Values estimated by a neural network for real and hypothetical materials.

[ML-DFT (r2SCAN)] AuTaMo6 [Amm2]: Poisson's ratio σ = 0.321
[ML-DFT (r2SCAN)] TlInSe3 [Cc]: Poisson's ratio σ = 0.310
[ML-r2SCAN+rVV10] Ba4In2Se11 [R-3]: Poisson's ratio σ = 0.294
[ML-DFT (r2SCAN)] Y3AgSn3 [C2/m]: Poisson's ratio σ = 0.276
[ML-DFT (r2SCAN)] La5Bi [Cmmm]: Poisson's ratio σ = 0.264
[ML-DFT (r2SCAN)] Ce2Ti2NbIn8Pd10 [Cmcm]: Poisson's ratio σ = 0.350
[ML-DFT (r2SCAN)] BaIn2Ge2 [P-3m1]: Poisson's ratio σ = 0.252
[ML-DFT (r2SCAN)] Mg8NbCuAg [P-3m1]: Poisson's ratio σ = 0.283
[ML-DFT (r2SCAN)] Y3Zn2Al7 [Pmma]: Poisson's ratio σ = 0.210
[ML-DFT (r2SCAN)] Ba5Zr4O12 [I4/mmm]: Poisson's ratio σ = 0.264
[ML-r2SCAN+rVV10] Ca5La3F [I4/mcm]: Poisson's ratio σ = 0.255
[ML-DFT (r2SCAN)] RuOs2IrB6 [Pmn21]: Poisson's ratio σ = 0.272